Machine-learning estimates, not calculations

At the ML-HSE06 level, substitutional Cl on the O site as a nearest neighbour of one Ge atom in place of a host Al atom in α-Al2O3 (remark: shallow levels aren't counted) shows a transition level above valence band (-1/-2) of 7.34 eV.
At the ML-predicted HSE06 level, I at a N site beside As at a N site in wurtzite AlN (remark: shallow levels aren't counted) shows a transition level above valence band (+3/+2) of 0.62 eV.
According to estimated HSE06, a complex of Na in place of one Hf atom and Y substituting for Hf in monoclinic HfO2 (remark: shallow levels aren't counted) has a ε(0/-1) above the valence band maximum of 0.89 eV.
According to ML-HSE06, a complex of Hf on the Zr site and a W_Zr substitution in m-ZrO2 (remark: shallow levels aren't counted) has a transition level for 0/-1 relative to the VBM of 4.83 eV.
At the ML-HSE06 level, the Hf_B-I_N complex in h-BN (P63/mmc) (remark: shallow levels aren't counted) shows a transition level above valence band (+1/0) of 4.54 eV.
At the surrogate HSE06 level, the Fe_i defect with the Ag_Ga substitutional defect as its nearest neighbour in wurtzite GaN (P63mc) (remark: shallow levels aren't counted) shows an energy of the +2/+1 transition above the valence band top of 0.45 eV.
According to ML-HSE06, Ca at a Si site beside As in place of one Si atom in alpha-quartz SiO2 (remark: shallow levels aren't counted) has a thermodynamic +2/+1 level above the valence band of 0.55 eV.
At the ML-HSE06 level, F on C's site next to interstitial vanadium (V, which isn't a vacancy) in 4H-SiC (P63mc) (remark: shallow levels aren't counted) shows a (+1/+2) defect level above the top of the valence band of 1.52 eV.
According to ML-HSE06, a nearest-neighbor pair of interstitial Cu and Ge substituting for La in hexagonal La2O3 (remark: shallow levels aren't counted) has a ε(+3/+2) − E_V of 1.87 eV.
According to ML-predicted HSE06, the B_Be-Hf_Be pair in wurtzite BeO (remark: shallow levels aren't counted) has a transition level for -1/-3 relative to the VBM of 8 eV.
At the ML-estimated HSE06 level, substitutional titanium on the indium sublattice beside substitutional selenium on the oxygen sublattice in cubic In2O3 (remark: shallow levels aren't counted) shows a +7/+5 ionization level above the VBM of 0.36 eV.